Formula & Space group & Case & Theory & Result \\
\hline
Ge6LaMn6 & Immm & - & ML-r2SCAN & bulk modulus 87 GPa \\
Rb2GeO3 & Cmcm & (110) surface & ML-r2SCAN & ionization potential 3.51 eV \\
B2CoHfO6 & R-3 & (0001) face & ML-r²SCAN+U & surface energy 1.01 J/m² \\
cubic BaO(100)/chalcopyrite CuBS2(101) interface & - & - & ML-r²SCAN+rVV10 with HSE06 band edges & valence offset (film less substrate) -0.12 eV \\
CoGaSn & P4/nmm & - & ML-PBEsol & resistivity at 300 K 22.8 μΩ cm \\
BaMgBeTe3 & Cmcm & - & ML-r2SCAN & hole mass 0.54 m_e \\
Al3Sc5 & C2/m & (010) face & ML-r²SCAN+rVV10 & work function 3.73 eV \\
Al6RhSi2 & P-62m & - & ML-r2SCAN & estimated band gap 0.00 eV \\